Machine-learning estimates, not calculations

surrogate r²SCAN+rVV10 predicts that CaSe(100) (Fm$\bar{3}$m) with a TiO(201) (C2/m) overlayer (remark: this method failed a lab check: work of separation) has a work of separation per unit area of 0.95 J/m2.
surrogate r²SCAN+rVV10 gives Cu$_3$Al(100) (Pmmn) with a TaNi$_3$(010) (Pmmn) overlayer a work of separation per unit area of 3.99 J/m2.
surrogate r²SCAN+rVV10 predicts that I-42d AgInSe2(110) on Pn-3m Cu2O(110) has a work of separation per unit area of 1.16 J/m2.
surrogate r²SCAN+rVV10 gives NbN(10$\bar{1}$0) (P$\bar{6}$m2) with a TiRe(110) (Pm$\bar{3}$m) overlayer a work of separation per unit area of 4.34 J/m2.
surrogate r²SCAN+rVV10 predicts that MoO$_2$(101) (P4$_2$/mnm) with a HoRh(111) (Pm$\bar{3}$m) overlayer has a work of separation per unit area of 2.97 J/m2.
surrogate r²SCAN+rVV10 gives Ta$_2$N(11$\bar{2}$$\bar{1}$) (P$\bar{3}$1m) with a TmMg(110) (Pm$\bar{3}$m) overlayer a work of separation per unit area of 3.13 J/m2.
surrogate r²SCAN+rVV10 predicts that Pm-3m MgAg(110) on P-62m TaN(10-10) has a work of separation per unit area of 2.71 J/m2.
surrogate r²SCAN+rVV10 gives a film of hexagonal BaNiO3 (10-10) on trigonal AlPO4 (10-10) a work of separation per unit area of 0.39 J/m2.